Estimates from a network trained on simulations for possibly hypothetical materials (not calculations).

ZrSeSO6 (P-1) was studied in ML-PBE0, where its formation energy from the elements equals -1.90 eV/atom.
Within ML-r²SCAN, an YRh₅/β-Ga₂O₃(100) Schottky contact is found to have an energy per unit interface area of -0.57 J/m².
the cubic Rh(110)/orthorhombic BaMgF₄(010) interface was studied in ML-r2SCAN+rVV10 (remark: this method failed a lab check), where its work of separation equals 0.71 J/m².
C in hcp Co at 600 K was studied in ML-r²SCAN, where its segregation free energy at grain boundaries (ΔF_seg) equals -0.56 eV.